Machine-learning estimates (not first-principles results)

Hg₂I₃Br [Cm, No. 8]; ML-r2SCAN; ionic permittivity: 5.7